# A fitted model's guesses (not simulated directly)

Ni$_3$La$_2$P$_4$ (P$\bar{4}$m2, #115) by ML-DFT (r2SCAN) => daylight through a 10 nm film 32.5 %